Estimated by a model fitted to DFT

Calculations on orthorhombic GeAsSe(001) grown on tetragonal silver pertechnetate (001) with ML-predicted r2SCAN+rVV10 yield a work of separation per unit area of 0.35 J/m^2.
Calculations on perovskite gadolinium scandate (100) grown on orthorhombic strontium stannate (001) with ML-predicted r2SCAN+rVV10 yield a work of separation per unit area of 3 J/m^2.
With ML-predicted r2SCAN+rVV10, we obtain for cubic indium phosphide (110) grown on orthorhombic indium monosulfide (010) a work of separation per unit area of 1 J/m^2.
With ML-predicted r2SCAN+rVV10, we obtain for P63/mmc Ti2GaN(0001) on I4/mcm Hf2Si(211) a work of separation per unit area of 4.31 J/m^2.
Calculations on orthorhombic zinc orthostannate (011) [spinel (111)] grown on monoclinic yttrium tantalate (010) with ML-predicted r2SCAN+rVV10 yield a work of separation per unit area of 1.55 J/m^2.
Calculations on Pnma Cr3C2(101) on I-42d ZnGeP2(101) with ML-predicted r2SCAN+rVV10 (remark: this method failed a lab check: work of separation) yield a work of separation per unit area of 2.53 J/m^2.
With ML-predicted r2SCAN+rVV10, we obtain for a lithium(110)/Sn-terminated strontium stannate (010) (orthorhombic perovskite type) stack (remark: this method failed a lab check: a work of adhesion's change between two substrates) an interface separation energy of 3.09 J/m^2.
Calculations on tetragonal Ca4As2O(101) grown on cubic lead telluride (111) with ML-predicted r2SCAN+rVV10 yield a work of separation per unit area of 0.99 J/m^2.
With ML-predicted r2SCAN+rVV10, we obtain for I4/mmm TiGa3(112) on P4/mmm CoPt(101) a work of separation per unit area of 3.88 J/m^2.
Calculations on hexagonal technetium(10-10) grown on monoclinic scandium tantalate (010) with ML-predicted r2SCAN+rVV10 (remark: this method failed a lab check: work of separation) yield a work of separation per unit area of 1.36 J/m^2.
Calculations on cubic yttrium phosphide (100) grown on monoclinic Ni3Sn4(001) with ML-predicted r2SCAN+rVV10 yield a work of separation per unit area of 1.26 J/m^2.
Calculations on Fddd TiSi2(001) on Cmcm YGe3(010) with ML-predicted r2SCAN+rVV10 yield a work of separation per unit area of 2.43 J/m^2.
Calculations on tetragonal tantalum arsenide (001) grown on tetragonal Zr5Te4(110) with ML-predicted r2SCAN+rVV10 yield a work of separation per unit area of 2.18 J/m^2.
Calculations on Im-3m V(110) on Im-3m Cs(100) with ML-predicted r2SCAN+rVV10 yield a work of separation per unit area of 0.7 J/m^2.
Calculations on hexagonal palladium monotelluride (10-10) grown on orthorhombic YGe(111) with ML-predicted r2SCAN+rVV10 yield a work of separation per unit area of 1.55 J/m^2.
Calculations on rhombohedral Ba2PCl(10-14) grown on orthorhombic dicalcium silicide (100) with ML-predicted r2SCAN+rVV10 yield a work of separation per unit area of 1 J/m^2.
Calculations on tetragonal Nb4N5(001) grown on cubic silver oxide (100) with ML-predicted r2SCAN+rVV10 (remark: this method failed a lab check: work of separation) yield a work of separation per unit area of 3.29 J/m^2.
With ML-predicted r2SCAN+rVV10, we obtain for Ca(111) on GeO2(0001) (quartz structure) (remark: this method failed a lab check: a work of adhesion's change between two substrates) an interface separation energy of 1.67 J/m^2.
With ML-predicted r2SCAN+rVV10, we obtain for hafnium oxide (010) (Pbca) grown on MoSi2-type OsAl2(001) a work of separation per unit area of 2.46 J/m^2.
With ML-predicted r2SCAN+rVV10, we obtain for I4/mcm Mo5Si3(101) on Pm-3m ScRh3(111) a work of separation per unit area of 4.58 J/m^2.
Calculations on cubic yttrium antimonide (100) grown on cubic gallium arsenide (110) with ML-predicted r2SCAN+rVV10 (remark: this method failed a lab check: work of separation) yield a work of separation per unit area of 0.5 J/m^2.
Calculations on A15 Nb3Te(110) grown on ferroelectric orthorhombic zirconia(100) with ML-predicted r2SCAN+rVV10 (remark: this method failed a lab check: work of separation) yield a work of separation per unit area of 2.32 J/m^2.
Calculations on cubic calcium(111) grown on hexagonal Ta3AlC2(0001) with ML-predicted r2SCAN+rVV10 yield a work of separation per unit area of 2.22 J/m^2.
Calculations on CsCl-type TbZn(110) grown on fcc copper(111) with ML-predicted r2SCAN+rVV10 yield a work of separation per unit area of 2.78 J/m^2.